Surrogate-model predictions

When L12 Ni$_3$Si(110) covered by hexagonal Ti$_2$InN(10$\bar{1}$0) is calculated with estimated r²SCAN+rVV10, the ideal work of separation (W$_{sep}$) is 2.88 J m-2.

When trigonal SrSb$_2$O$_6$(11$\bar{2}$0) covered by hexagonal Co(0001) is calculated with estimated r²SCAN+rVV10 (remark: this method failed a lab check: work of separation), the ideal work of separation (W$_{sep}$) is 2.37 J m-2.

We ran estimated r²SCAN+rVV10 on Tl(0001) on Ta2O5(110) (B-type pentoxide structure) (remark: this method failed a lab check: a work of adhesion's change between two substrates) and found that its separation work is 0.67 J m-2.

We ran estimated r²SCAN+rVV10 on fluorite-type PtIn$_2$(110) covered by cubic V$_3$Ge(110) and found that its ideal work of separation (W$_{sep}$) is 3.26 J m-2.

We ran estimated r²SCAN+rVV10 on tetragonal TiAlN$_2$(110) [rock salt (100)] covered by orthorhombic CrB(111) and found that its ideal work of separation (W$_{sep}$) is 2.19 J m-2.

When C2/m CuAl(001) on I41/amd ThCl4(001) is calculated with estimated r²SCAN+rVV10 (remark: this method failed a lab check: work of separation), the ideal work of separation (W$_{sep}$) is 0.63 J m-2.

We ran estimated r²SCAN+rVV10 on face-centered cubic Al(110) covered by cubic ZrMo$_2$(100) and found that its ideal work of separation (W$_{sep}$) is 4.21 J m-2.

We ran estimated r²SCAN+rVV10 on NaCl-type PaAs(100) covered by cubic PdCu$_3$(100) and found that its ideal work of separation (W$_{sep}$) is 2.87 J m-2.

When tetragonal WSi$_2$(101) covered by hexagonal WN(10$\bar{1}$0) is calculated with estimated r²SCAN+rVV10, the ideal work of separation (W$_{sep}$) is 1.94 J m-2.

When CsCl-type VTc(111) covered by CsCl-type YAg(111) is calculated with estimated r²SCAN+rVV10, the ideal work of separation (W$_{sep}$) is 3.39 J m-2.

When Im-3m Mo(100) on P63/mmc Sr(0001) is calculated with estimated r²SCAN+rVV10, the ideal work of separation (W$_{sep}$) is 1.72 J m-2.

We ran estimated r²SCAN+rVV10 on P63/mmc Ta4AlC3(0001) on R-3m HgIn(10-14) and found that its ideal work of separation (W$_{sep}$) is 2.6 J m-2.